Rough figures, taken from calculations and perturbed at random.

Evaluating the binding energy of the complex for neutral pair from neutral constituents (positive if bound) for Va_O-F_O in ZnO with approximate HSE gives about 0.04 eV.
For Zn_Ga-Mg_Ga in beta-Ga2O3 (C2/m), the binding energy of the complex for neutral pair from neutral constituents (positive if bound) at the approximate HSE level of theory is 0.44 eV.
The approximate HSE data give the binding energy of the complex for neutral pair from neutral constituents (positive if bound) for F_i-Mg_Zr in monoclinic ZrO2 (P2_1/c) (remark: Mg_Zr–F_i(-1) can rearrange into a lower defect; Mg_Zr–F_i can rearrange into a lower defect; the host may rearrange around F_i(0); F_i can rearrange into a lower defect) as 0.1 eV.
If approximate HSE is used for F_O-C_Si in low quartz (SiO2) (remark: the host may rearrange around F_O(0)), the resulting binding energy of the complex for neutral pair from neutral constituents (positive if bound) is about 2.55 eV.
Method: approximate HSE; property: binding energy of the complex for neutral pair from neutral constituents (positive if bound); structure: Va_O-Be_Ga in beta-Ga2O3 (C2/m); value: about 1.83 eV.
Here the binding energy of the complex for neutral pair from neutral constituents (positive if bound) for Zr_Hf-F_O in polar orthorhombic HfO2 (Pca2_1) is given by approximate HSE as about -0.07 eV.
Q: What is the approximate HSE binding energy of the complex for neutral pair from neutral constituents (positive if bound) for Va_B-Be_B in BN (F-43m) (remark: Be_B–v_B can rearrange into a lower defect)? A: 1.11 eV.
We report the approximate HSE binding energy of the complex for neutral pair from neutral constituents (positive if bound) for As on N's site next to Be on Ga's site in wurtzite GaN (P63mc) (remark: As_N–Be_Ga can rearrange into a lower defect) as about 1.55 eV.
We report the approximate HSE binding energy of the complex for neutral pair from neutral constituents (positive if bound) for N on O's site next to N on O's site in cubic Sc2O3 (Ia-3) as 1.97 eV.
Method: approximate HSE; property: binding energy of the complex for neutral pair from neutral constituents (positive if bound); structure: Va_Si-P_Si in zircon-type HfSiO4 (remark: P_Si–v_Si can rearrange into a lower defect; v_Si(0) can rearrange into a lower defect; v_Si can rearrange into a lower defect); value: 5.07 eV.
Q: What is the approximate HSE binding energy of the complex for neutral pair from neutral constituents (positive if bound) for C on Si's site next to Sb on Si's site in zinc-blende SiGe (F-43m, an ordered alloy) (remark: C_Si–Sb_Si(+1) can rearrange into a lower defect; C_Si(0) can rearrange into a lower defect)? A: 0.31 eV.
Q: What is the approximate HSE binding energy of the complex for neutral pair from neutral constituents (positive if bound) for Va_O-F_O in α-quartz GeO2? A: 0.71 eV.
Note that the approximate HSE binding energy of the complex for neutral pair from neutral constituents (positive if bound) for Ge on Si's site next to a vacancy of Si in diamond cubic Si (Fd-3m) is about 0.58 eV.
In this work, the binding energy of the complex for neutral pair from neutral constituents (positive if bound) for O_i-C_N in beta-Si3N4 at the approximate HSE level is about 1.9 eV.
Approximate HSE | Ge_Ga-B_Ga in GaN | binding energy of the complex for neutral pair from neutral constituents (positive if bound) | -0.3 eV
Based on approximate HSE, the binding energy of the complex for neutral pair from neutral constituents (positive if bound) for O_i-H_i in monoclinic ZrO2 is estimated at about 3.02 eV.
With exchange and correlation described by approximate HSE, the binding energy of the complex for neutral pair from neutral constituents (positive if bound) for Va_Si-N_Si in Si is about 2.9 eV.
